Neural-network predictions

With ML-r²SCAN+rVV10, we obtain for 1L α-In2Se3 (octahedral indium down) supported on nickel disilicide (110) an unrelaxed work of separation W_sep of 0.71 J/m².

Calculations on 1L molybdenum diselenide supported on copper(111) with ML-r²SCAN+rVV10 yield an unrelaxed work of separation W_sep of 0.91 J/m².

Calculations on 1L gallium(II) sulfide supported on iridium(100) with ML-r²SCAN+rVV10 yield an unrelaxed work of separation W_sep of 1.44 J/m².

With ML-r²SCAN+rVV10, we obtain for monolayer Bi2Te3 on Zn(0001) an unrelaxed work of separation W_sep of 0.45 J/m².